Crystal	Method	Remark	Result
BaTiO3/Sr0.5Pb0.5Hf0.5Ti0.5O3 on LSAT(001)	an ML model of a dielectric-dependent hybrid + spin-orbit coupling	this method failed a lab check	valence-band offset (BaTiO3 minus Sr0.5Pb0.5Hf0.5Ti0.5O3) -0.8 eV
interface of calcium stannate with BiAlO3 grown on KTaO3(001)	an ML model of a dielectric-dependent hybrid + spin-orbit coupling	this method failed a lab check	valence-band offset (CaSnO3 minus BiAlO3) -1.3 eV
interface of strontium zirconate with Ba0.5Pb0.5TiO3 grown on KNbO3(001)	an ML model of a dielectric-dependent hybrid + spin-orbit coupling	this method failed a lab check	valence-band offset (SrZrO3 minus Ba0.5Pb0.5TiO3) -1.4 eV
interface of β-Al1.25In0.5Ga0.25O3 with β-Al0.75Ga1.25O3 grown on β-Al0.25Ga1.75O3(−201)	an ML model of a dielectric-dependent hybrid + spin-orbit coupling	this method failed a lab check	valence-band offset (β-Al1.25In0.5Ga0.25O3 minus β-Al0.75Ga1.25O3) 0.2 eV
interface of bismuth scandate with calcium zirconate grown on YScO3(001)	an ML model of a dielectric-dependent hybrid + spin-orbit coupling	this method failed a lab check	valence-band offset (BiScO3 minus CaZrO3) 1.3 eV
interface of sodium tantalate with La0.5Y0.5Al0.5Sc0.5O3 grown on NdScO3(001)	an ML model of a dielectric-dependent hybrid + spin-orbit coupling	this method failed a lab check	valence-band offset (NaTaO3 minus La0.5Y0.5Al0.5Sc0.5O3) 0.0 eV
Ca0.5Pb0.5HfO3/K0.5Na0.5TaO3 on KTa0.25Nb0.75O3(001)	an ML model of a dielectric-dependent hybrid + spin-orbit coupling	this method failed a lab check	valence-band offset (Ca0.5Pb0.5HfO3 minus K0.5Na0.5TaO3) 1.1 eV
NaNbO3/LaAl0.5Ga0.5O3 on PrScO3(001)	an ML model of a dielectric-dependent hybrid + spin-orbit coupling	this method failed a lab check	valence-band offset (NaNbO3 minus LaAl0.5Ga0.5O3) 0.1 eV
interface of β-Al0.75In0.25GaO3 with β-Al1.5In0.25Ga0.25O3 grown on β-Ga2O3(001)	an ML model of a dielectric-dependent hybrid + spin-orbit coupling	this method failed a lab check	valence-band offset (β-Al0.75In0.25GaO3 minus β-Al1.5In0.25Ga0.25O3) 0.3 eV
interface of β-Al0.75In0.25GaO3 with β-AlGaO3 grown on β-Al0.75Ga1.25O3(010)	an ML model of a dielectric-dependent hybrid + spin-orbit coupling	this method failed a lab check	valence-band offset (β-Al0.75In0.25GaO3 minus β-AlGaO3) 0.1 eV
interface of lanthanum scandate with LaAl0.5Lu0.5O3 grown on La0.5Y0.5Al0.5Lu0.5O3(001)	an ML model of a dielectric-dependent hybrid + spin-orbit coupling	this method failed a lab check	valence-band offset (LaScO3 minus LaAl0.5Lu0.5O3) -0.1 eV
β-In0.25Ga1.75O3/β-Al0.25In0.25Ga1.5O3 on β-In0.25Ga1.75O3(001)	an ML model of a dielectric-dependent hybrid + spin-orbit coupling	this method failed a lab check	valence-band offset (β-In0.25Ga1.75O3 minus β-Al0.25In0.25Ga1.5O3) 0.0 eV
interface of β-AlGaO3 with β-Al0.5In0.25Ga1.25O3 grown on β-Al1.5Ga0.5O3(001)	an ML model of a dielectric-dependent hybrid + spin-orbit coupling	this method failed a lab check	valence-band offset (β-AlGaO3 minus β-Al0.5In0.25Ga1.25O3) -0.3 eV
PbZr0.75Sn0.25O3/SrZr0.5Ti0.5O3 on Sr0.5Pb0.5ZrO3(001)	an ML model of a dielectric-dependent hybrid + spin-orbit coupling	this method failed a lab check	valence-band offset (PbZr0.75Sn0.25O3 minus SrZr0.5Ti0.5O3) 0.8 eV
interface of NaTa0.75Nb0.25O3 with Sr0.5Pb0.5Hf0.5Ti0.5O3 grown on SrTiO3(001)	an ML model of a dielectric-dependent hybrid + spin-orbit coupling	this method failed a lab check	valence-band offset (NaTa0.75Nb0.25O3 minus Sr0.5Pb0.5Hf0.5Ti0.5O3) -1.3 eV
β-Ga2O3/β-Al1.5In0.5O3 on β-Al0.25In0.5Ga1.25O3(010)	an ML model of a dielectric-dependent hybrid + spin-orbit coupling	this method failed a lab check	valence-band offset (β-Ga2O3 minus β-Al1.5In0.5O3) 0.3 eV